Formula & Symmetry & Method & G-modulus [GPa] \\
\hline
CaNb2Si4O14 & Cmm2 & ML-r2SCAN meta-GGA & 61 \\
CeSI & Pbca & ML-r2SCAN+rVV10 & 20.6 \\
Sr3IrAu & C2/m & ML-r2SCAN meta-GGA & 13.7 \\
ordered CaIn0.5Ga0.5N & P4mm & ML-r2SCAN meta-GGA & 51 \\